Read every value below as a machine-learned estimate of what the stated method would give, not as a calculation or measurement. Some random noise has been added.

For reference, the ML-estimated r2SCAN+rVV10 relaxed work of separation (impurity left on the energetically preferred surface) for a film of Mo (110) on rutile-type SiO$_2$ (100) with 9.0 atoms of nitrogen per square nanometre at the interface (remark: this method failed a lab check: a work of adhesion's change between two substrates) is 0.7 J m⁻².
ML-estimated r2SCAN+rVV10 puts the work of separation after relaxation for the interface between W (110) and α-cristobalite-type SiO$_2$ (101) containing oxygen at a coverage of 1/4 ML (remark: this method failed a lab check: a work of adhesion's change between two substrates) at 0.3 J m⁻².
According to ML-estimated r2SCAN, the relaxed interfacial work of separation for ThO$_2$ (111) coated with W (110), with 6.5 atoms/nm² of magnesium at the boundary (remark: not checked against measurements) equals 1.1 J m⁻².
The entry for Au (111) in contact with zinc blende-type SiC (110) across an interface containing 7.5e14 manganese atoms per square centimetre (remark: this method failed its lab check) records the ML-estimated r2SCAN+rVV10 interfacial work of separation as 2.79 J m⁻².
Within ML-estimated r2SCAN+rVV10, the work of adhesion (energy per area to part the interface into relaxed surfaces, leaving the impurity where the energy is lower) for the Mo (110)/tetragonal zirconia-type ZrO$_2$ (101) stack with 2.9e14 atoms/cm² of oxygen between the layers (remark: this method failed a lab check: a work of adhesion's change between two substrates) comes to about 1.9 J m⁻².
In ML-estimated r2SCAN, the interfacial work of separation associated with the Cr (110)/TiN (110) junction incorporating an amount of zirconium equivalent to 0.67 ML (remark: not checked against measurements) is about 3.8 J m⁻².
